# ML estimates for known or invented materials (not first-principles results)

- amorphous Fe<sub>0.78</sub>B<sub>0.14</sub>Mo<sub>0.08</sub> alloy: ML-r2SCAN meta-GGA (remark: a learned potential made the glass) formation energy E<sub>f</sub> 0.12 eV atom⁻¹
- a-Si<sub>0.83</sub>N<sub>0.11</sub>O<sub>0.06</sub> (2.315 g/cc): ML-r²SCAN+rVV10 (remark: a learned potential made the glass) formation energy E<sub>f</sub> -0.20 eV atom⁻¹
- amorphous Co52Hf35Mg13 oxide: ML-r²SCAN+rVV10 (remark: a learned potential made the glass) formation energy E<sub>f</sub> -2.73 eV atom⁻¹
- amorphous Sb47Ga22Ge18Zn13 oxide: ML-r²SCAN+rVV10 (remark: a learned potential made the glass) formation energy E<sub>f</sub> -1.65 eV atom⁻¹